Rough figures, taken from calculations and perturbed at random

Formula	Symmetry	Case	Method	Remark	Result
zircon-type ZrSiO4	-	pair made of substitutional La on the Zr site and substitutional La on the Zr site	approximate HSE06	-	association energy (La_{Zr}′ + La_{Zr}′ -> (La_{Zr}–La_{Zr})′′, energy released on pairing) -0.47 eV
wurtzite AlN	P63mc	Si on Al's site next to a vacancy of Al	approximate HSE06	v_Al can rearrange into a lower defect	association energy (neutral pair from neutral constituents, energy released on pairing) 4.73 eV
low quartz (silicon dioxide)	-	pair made of substitutional C on the O site and substitutional N on the O site	approximate HSE06	C_O–N_O(-1) has rearranged away from the named sites; C_O–N_O(-1) may not be converged	association energy (C_{O}^× + N_{O}′ -> (C_{O}–N_{O})′, energy released on pairing) 0.71 eV
diamond cubic elemental silicon	-	pair made of a substitutional B atom and an interstitial C atom	approximate HSE06	-	association energy (neutral pair from neutral constituents, energy released on pairing) 2.22 eV
2H-tungsten disulphide	-	pair made of substitutional Cl on the S site and substitutional Nb on the W site	approximate HSE06	-	association energy (n-type limit, EF = Ec, energy released on pairing) 0.34 eV
theta-aluminium oxide	-	pair made of substitutional Hf on the Al site and substitutional N on the O site	approximate HSE06	-	association energy (Hf_{Al}^• + N_{O}^× -> (Hf_{Al}–N_{O})^•, energy released on pairing) -0.51 eV
monoclinic ZrO2	P21/c	N on O's site next to Si on Zr's site	approximate HSE06	the host may rearrange around N_O–Si_Zr(+7); N_O–Si_Zr(+7) may not be converged	association energy (N_{O}^••••• + Si_{Zr}^• + h⁺ -> (N_{O}–Si_{Zr})^•••••••, energy released on pairing) 1.99 eV
diamond-cubic Ge	Fd-3m	Bi on Ge's site next to P on Ge's site	approximate HSE06	-	association energy (n-type limit, EF = Ec, energy released on pairing) 0.55 eV